Estimates, from a fitted model

# ML-estimated formation energy [eV/atom]; ML-estimated atomic volume [Å³]; ML-estimated maximum zone-centre phonon frequency [cm⁻¹]
HfAl2.21Zn0.79: -0.43 16.88 339
Sr2SeO5: -2.3 15.03 871
KIn4: -0.20 29.7 149
Sc4C3: -0.73 13.69 610
CeGe2O6: -2.5 12.37 826
Sr3N2: -0.70 22.8 426
ZrTi2: -0.04 19.58 223
Hf2N2S: -2.0 14.17 644